Estimates from a network trained on simulations for materials that may not exist (not calculations)

## rhombohedral O6RuTi2 in R3m, no. 160
ML-r2SCAN results
predicted E_gap: 0.11 eV

## tetragonal Ag2GeMgS4 in I-4, no. 82, vacant Mg site, in the growth that favours it most
ML-r2SCAN with HSE06 band edges results
remark: further charges may be stable
formation energy with the Fermi level at midgap: 0.97 eV

## rhombohedral Ga5N7Rb6(01-15) in R3m, no. 160
ML-r2SCAN results
IP: 1.84 eV

## tetragonal Ag7La2Pd3Rh2Zn in P4/mmm, no. 123
ML-r2SCAN results
incompressibility: 111 GPa

## non-crystalline Ge18Se82
ML-HSE06 results
remark: a learned potential made the glass
predicted E_g excluding tail states: 2.37 eV

## non-crystalline Sb23As7P6Se64
ML-r2SCAN+rVV10 results
remark: a learned potential made the glass
density ρ: 4.79 g/cm^3

## TaN(10-11) [P-62m]/monoclinic La2Si2O7(011) interface
ML-r2SCAN+rVV10 results
remark: this method failed a lab check
work of separation per unit area: 1.22 J/m^2

## orthorhombic SnWO4(010)/hexagonal ZnO(11-20) junction, lattice match 2
ML-r2SCAN+rVV10 with HSE06 band edges results
valence-band edge of SnWO4 above that of ZnO: 0.98 eV

## B1 ErAs(100)/cubic GaP(100), lattice match 2
ML-r2SCAN+rVV10 with HSE06 band edges results
remark: this method failed a lab check; 4f levels left out
Schottky barrier to the conduction band: 1.70 eV

## tetragonal Al2As3In in I41/amd, no. 141
ML-r2SCANh results
electronic dielectric constant: 8.8

## orthorhombic CuLiSe4Y2 in Pbca, no. 61, neutral vacant Cu site, Cu-rich
ML-r2SCAN results
formation enthalpy: 0.60 eV

## interface between BaSi and GaN(0001)
ML-r2SCAN with HSE06 band edges results
remark: this method failed a lab check
Schottky barrier to the conduction band: 0.35 eV